Properties predicted by machine learning for known or invented materials (not first-principles results)

- Nb$_2$CuIrMg$_2$ (No. 47): ML-r²SCAN second-order elastic constant C$_{66}$ 66.2 GPa
- Mn3WZn (C2/m): ML-r²SCAN second-order elastic constant C$_{66}$ 94.2 GPa
- MgW2Cr2O12 (P1): ML-r²SCAN+U second-order elastic constant C$_{66}$ 42.1 GPa
- HfTaMoGa (No. 99): ML-r²SCAN second-order elastic constant C$_{66}$ 89.3 GPa
- MgNiTeO6 (C2): ML-r²SCAN+U second-order elastic constant C$_{66}$ 88.4 GPa
- CaMgSc3Ga2Cu4 (Cmmm): ML-r²SCAN second-order elastic constant C$_{66}$ 35.0 GPa
- YFeGe$_3$ (No. 107): ML-r²SCAN second-order elastic constant C$_{66}$ 50.5 GPa
- C$_{16}$H$_{20}$CoN$_{14}$S$_2$ (No. 2): ML-r²SCAN+rVV10 second-order elastic constant C$_{66}$ 7.5 GPa
- Cu$_{14}$Si$_4$P$_6$Pt$_3$ (No. 8): ML-r²SCAN second-order elastic constant C$_{66}$ 45.7 GPa
- Sr$_4$CoNbO$_8$ (No. 65): ML-r²SCAN+U second-order elastic constant C$_{66}$ 75.5 GPa
- Zr$_4$PdAg (No. 123): ML-r²SCAN second-order elastic constant C$_{66}$ 35.2 GPa
- Cr$_6$Sb$_5$P$_{10}$ (No. 122): ML-r²SCAN second-order elastic constant C$_{66}$ 70.9 GPa
- LaSm$_2$Ni$_2$B$_2$N$_3$ (No. 139): ML-r²SCAN second-order elastic constant C$_{66}$ 124.4 GPa
- Y$_{10}$Ga$_{12}$Ni$_8$Ir$_5$Pt$_{15}$ (No. 38): ML-r²SCAN+rVV10 second-order elastic constant C$_{66}$ 73.0 GPa
- SrCInAl (No. 47): ML-r²SCAN second-order elastic constant C$_{66}$ 38.7 GPa
- LaNiRhGe$_2$ (No. 129): ML-r²SCAN second-order elastic constant C$_{66}$ 66.8 GPa
- Ca4Y5Ag4Pd12 (Imm2): ML-r²SCAN second-order elastic constant C$_{66}$ 38.1 GPa
- Pd$_4$Zn$_3$Ni$_2$ (No. 12): ML-r²SCAN second-order elastic constant C$_{66}$ 82.7 GPa
- Y$_2$BSe (No. 63): ML-r²SCAN second-order elastic constant C$_{66}$ 53.9 GPa
- VCo5Al4 (P4/mmm): ML-r²SCAN second-order elastic constant C$_{66}$ 150.8 GPa
- K$_2$Na$_2$TiGaIO$_{10}$ (No. 2): ML-r²SCAN second-order elastic constant C$_{66}$ 26.3 GPa
- RhPt3Ga2 (Pmc21): ML-r²SCAN second-order elastic constant C$_{66}$ 73.7 GPa
- Cs2MgV2O6Cl2 (Cm): ML-r²SCAN second-order elastic constant C$_{66}$ 17.8 GPa
- Ta$_5$ZrZn$_6$ (No. 71): ML-r²SCAN second-order elastic constant C$_{66}$ 107.1 GPa
- Pt$_2$NiAuSi (No. 123): ML-r²SCAN second-order elastic constant C$_{66}$ 72.8 GPa
- Tl4GaSe2S (P2/m): ML-r²SCAN second-order elastic constant C$_{66}$ 13.2 GPa
- Si$_2$SnGeSe$_2$ (No. 115): ML-r²SCAN second-order elastic constant C$_{66}$ 45.6 GPa
- S$_6$H$_4$Cl$_2$MnN$_2$ (No. 14): ML-r²SCAN+rVV10 second-order elastic constant C$_{66}$ 7.8 GPa
- Hf$_2$GeSi$_3$ (No. 119): ML-r²SCAN second-order elastic constant C$_{66}$ 140.8 GPa
- La$_2$Au$_2$In (No. 15): ML-r²SCAN second-order elastic constant C$_{66}$ 24.2 GPa
- ScCoSn (No. 62): ML-r²SCAN second-order elastic constant C$_{66}$ 54.3 GPa
- SrGaAl$_3$ (No. 107): ML-r²SCAN second-order elastic constant C$_{66}$ 38.9 GPa